Machine-learning estimates, not calculations

estimated HSE run on zinc-blende InP in F-43m, Ga-Ni pair (Ga_In–Ni_In) finished: association energy ((Ga_In-Ni_In)⁰ from Ga_In⁰ + Ni_In⁰, > 0 is attractive) = 0.01 eV
ML-HSE run on c-Si, Te-Na pair (Te_Si–Na_i) finished: association energy (neutral defects, > 0 is attractive) = 0.41 eV
ML-estimated HSE run on cubic Y2O3, Si-Cu pair (Si_Y–Cu_i) finished: association energy (n-type limit, EF = Ec, > 0 is attractive) = 1.36 eV
ML-predicted HSE run on alpha-Al2O3 in R-3c, Re-Sc pair (Re_Al–Sc_Al) finished: association energy ((Re_Al-Sc_Al)²⁻ from Re_Al²⁻ + Sc_Al⁰, > 0 is attractive) = 0.79 eV
surrogate HSE run on diamond-cubic Ge, complex formed by a Bi substitutional and a vanadium interstitial defect finished: association energy ((Bi_Ge-vanadium_i)²⁺ from Bi_Ge¹⁺ + vanadium_i¹⁺, > 0 is attractive) = -0.07 eV
ML-estimated HSE run on hexagonal GaN, Cl-vacancy pair (Cl_N–Va_N) finished: association energy ((Cl_N-Va_N)⁰ from Cl_N⁰ + Va_N⁰, > 0 is attractive) = 1.27 eV
ML-estimated HSE run on ZB GaAs, Se-Y pair (Se_As–Y_Ga) finished: association energy ((Se_As-Y_Ga)¹⁺ from Se_As¹⁺ + Y_Ga⁰, > 0 is attractive) = 0.21 eV
estimated HSE run on monoclinic HfZrO4 in Pc, Ag-N pair (Ag_Hf–N_O), ordered mixed crystal finished: association energy (neutral defects, > 0 is attractive) = 3.96 eV
surrogate HSE run on baddeleyite-type HfO2, F-Mn pair (F_i–Mn_i) finished: association energy (neutral defects, > 0 is attractive) = 2.78 eV
ML-HSE run on zinc-blende ZnS, As-Mn pair (As_Zn–Mn_i) finished: association energy (neutral defects, > 0 is attractive) = 2.01 eV
estimated HSE run on β-Ga2O3, Ag-Ge pair (Ag_Ga–Ge_Ga) finished: association energy ((Ag_Ga-Ge_Ga)²⁺ from Ag_Ga¹⁺ + Ge_Ga¹⁺, > 0 is attractive) = -0.13 eV
ML-predicted HSE run on monoclinic InGaZnO4 in P2/m, Be-Li pair (Be_Ga–Li_i), ordered mixed crystal finished: association energy ((Be_Ga-Li_i)⁰ from Be_Ga¹⁻ + Li_i¹⁺, > 0 is attractive) = 0.82 eV
ML-predicted HSE run on monoclinic ZrO2 in P21/c, Ta on Zr's site next to Ti on Zr's site finished: association energy (n-type limit, EF = Ec, > 0 is attractive) = 0.06 eV
surrogate HSE run on A-type La2O3, Si-Te pair (Si_O–Te_O) finished: association energy ((Si_O-Te_O)⁰ from Si_O⁰ + Te_O⁰, > 0 is attractive) = 1.36 eV
ML-HSE run on sinoite (Si2N2O), Al-Ta pair (Al_Si–Ta_Si) finished: association energy ((Al_Si-Ta_Si)²⁻ from Al_Si¹⁻ + Ta_Si¹⁻, > 0 is attractive) = -0.43 eV
surrogate HSE run on beta-Si3N4, Ti-Fe pair (Ti_Si–Fe_i) finished: association energy ((Ti_Si-Fe_i)²⁻ from Ti_Si²⁻ + Fe_i⁰, > 0 is attractive) = 1.01 eV
estimated HSE run on cubic Sc2O3, S-Sr pair (S_O–Sr_Sc) finished: association energy (neutral defects, > 0 is attractive) = 1.4 eV
ML-predicted HSE run on alpha-quartz GeO2 in P3121, Na on Ge's site next to interstitial Ni finished: association energy ((Na_Ge-Ni_i)²⁻ from Na_Ge²⁻ + Ni_i⁰, > 0 is attractive) = 3.01 eV
ML-predicted HSE run on 2H-MoS2 in P63/mmc, As-P pair (As_Mo–P_S) finished: association energy (neutral defects, > 0 is attractive) = 1.06 eV
surrogate HSE run on cubic diamond (C), Ge-Co pair (Ge_C–Co_i) finished: association energy ((Ge_C-Co_i)¹⁺ from Ge_C⁰ + Co_i¹⁺, > 0 is attractive) = -0.19 eV
ML-HSE run on zinc-blende GaP in F-43m, Zr on Ga's site next to interstitial Cl finished: association energy ((Zr_Ga-Cl_i)²⁺ from Zr_Ga¹⁺ + Cl_i¹⁺, > 0 is attractive) = 0.14 eV
surrogate HSE run on 3C-SiC in F-43m, B-S pair (B_Si–S_C) finished: association energy (neutral defects, > 0 is attractive) = 3.93 eV
estimated HSE run on cubic BAs in F-43m, As on B's site next to Ga on As's site finished: association energy ((As_B-Ga_As)⁰ from As_B¹⁺ + Ga_As¹⁻, > 0 is attractive) = 2.51 eV
surrogate HSE run on wurtzite AlN, P-Y pair (P_Al–Y_Al) finished: association energy ((P_Al-Y_Al)²⁺ from P_Al²⁺ + Y_Al⁰, > 0 is attractive) = 0.27 eV
ML-estimated HSE run on rutile SnO2, Ca-Mo pair (Ca_Sn–Mo_Sn) finished: association energy ((Ca_Sn-Mo_Sn)¹⁺ from Ca_Sn¹⁻ + Mo_Sn²⁺, > 0 is attractive) = 1.54 eV
ML-predicted HSE run on CuAu-I ordered InGaAs2, In-Mn pair (In_i–Mn_i), ordered mixed crystal finished: association energy ((In_i-Mn_i)¹⁺ from In_i¹⁺ + Mn_i⁰, > 0 is attractive) = 0.5 eV